{"formula": "YZn11Si", "sg": "C2/m", "xc": "ML-r2SCAN meta-GGA", "interband ε_2 at 5 eV": 4.39}